ML estimates (not simulated directly).

Calculations on Ba2SnO4 (Imma) with ML-r2SCAN yield a bulk modulus of 98 GPa.
Calculations on Sc2Se (#129) with ML-r2SCAN yield a bulk modulus of 77 GPa.
Calculations on MgPb2 (#140) with ML-r2SCAN yield a bulk modulus of 43 GPa.
Calculations on AuDy6Si2 (#71) with ML-r²SCAN+rVV10 yield a bulk modulus of 70 GPa.